| crystal | space group | case | theory | remark | result |
|---|---|---|---|---|---|
| amorphous Hf0.9Er0.1O1.19N0.51 on Ga2AsP | - | - | ML-r2SCAN with hybrid band edges | a learned potential made the glass; this method failed a lab check; 4f levels left out | CBO (Hf0.9Er0.1O1.19N0.51 relative to Ga2AsP) 1.05 eV |
| Mg2ClBr3 | No. 164 | - | ML-r2SCAN+rVV10 | - | predicted energy band gap 5.34 eV |
| RuMgAc2O6 | No. 14 | - | ML-r2SCAN+U | - | predicted energy band gap 0.42 eV |
| NiMg15S16 | No. 229 | - | ML-r²SCAN | - | static k value 14.3 |
| Fm-3m CoSi2(111) on Fm-3m SrS(100) | - | - | ML-r2SCAN+rVV10 with HSE06 band edges | this method failed a lab check | electron barrier height 1.40 eV |
| Si8C69O23 glass (at.%, 1.831 g/cm3) | - | - | ML-r2SCAN+rVV10 | a learned potential made the glass | modulus of elasticity 108 GPa |
| Cr4Mg2HfSe9S | No. 2 | - | ML-rev-vdW-DF2 | - | predicted energy band gap 0.30 eV |
| W (100)/InSe monolayer | - | - | ML-r2SCAN+rVV10 with HSE06 band edges | this method failed a lab check | electron barrier height 1.06 eV |
| ZnS | P3m1 | Cr on Zn's site | ML-r2SCAN with HSE06 band edges | further charges may be stable | E(−1/0) - E_VBM 2.76 eV |
| Al3PtSn4 | No. 25 | - | ML-r²SCAN | - | enthalpy of formation -0.17 eV/atom |
| La4O10(310) surface | No. 12 | from the bulk band edges | ML-HSE06 | - | ionization energy 5.91 eV |
| GaAs0.25Sb0.75/In0.25Al0.625Ga0.125As0.3125Sb0.6875 on GaSb(001) | - | - | ML-HSE06 + SOC | this method failed a lab check | CBO (In0.25Al0.625Ga0.125As0.3125Sb0.6875 relative to GaAs0.25Sb0.75) 0.53 eV |
| Zr5TaRu6 | Immm | (010) surface | ML-r²SCAN | - | electron work function 4.20 eV |
| Bi2HoO4I | No. 123 | - | ML-r²SCAN | without LO-TO splitting | highest phonon wavenumber at q = 0 (without LO–TO splitting) 537 1/cm |
| Al3GaO6 | No. 148 | point defect H_i | an ML model of the study of a defect (r2SCAN, against HSE06's band edges) | further charges may be stable | defect formation energy (DFE) with EF at the center of the band gap, under defect-favoring growth conditions 1.71 eV |
| Zn2Ge5N8 | No. 31 | - | ML-r²SCAN | - | enthalpy of formation -0.21 eV/atom |